Estimates for ideal, clean interfaces

When Immm Na$_{2}$PtO$_{2}$ (001)/I$\bar{4}$2d ZnSnSb$_{2}$ (101) is calculated with surrogate r2SCAN+rVV10, the work of separation is 0.66 J/m².